# Surrogate-model predictions (not simulated directly)

Within ML-HSE06 with spin–orbit coupling, the interface of Ga$_{0.375}$Al$_{0.625}$As with Ge on Si$_{0.5}$Ge$_{0.5}$(001) (remark: this method failed a lab check) is found to have a valence band offset of Al$_{0.625}$Ga$_{0.375}$As with respect to Ge of -0.98 eV.
Within ML-HSE06 with spin–orbit coupling, the interface of In$_{0.875}$Al$_{0.125}$As$_{0.8125}$Sb$_{0.1875}$ with Al$_{0.6875}$Ga$_{0.3125}$As$_{0.4375}$Sb$_{0.5625}$ on GaAs(001) (remark: this method failed a lab check) is found to have a valence band offset of In$_{0.875}$Al$_{0.125}$As$_{0.8125}$Sb$_{0.1875}$ with respect to Al$_{0.6875}$Ga$_{0.3125}$As$_{0.4375}$Sb$_{0.5625}$ of 0.10 eV.
Within ML-HSE06 with spin–orbit coupling, the interface of GaAs$_{0.0625}$P$_{0.75}$Sb$_{0.1875}$ with GaSb$_{0.25}$P$_{0.75}$ on GaAs(001) (remark: this method failed a lab check) is found to have a valence band offset of GaAs$_{0.0625}$P$_{0.75}$Sb$_{0.1875}$ with respect to GaP$_{0.75}$Sb$_{0.25}$ of -0.06 eV.
the interface of InAs with GaSb$_{0.8125}$As$_{0.1875}$ on In$_{0.875}$Al$_{0.125}$As(001) was studied in ML-HSE06 with spin–orbit coupling (remark: this method failed a lab check), where its valence band offset of InAs with respect to GaAs$_{0.1875}$Sb$_{0.8125}$ equals -0.50 eV.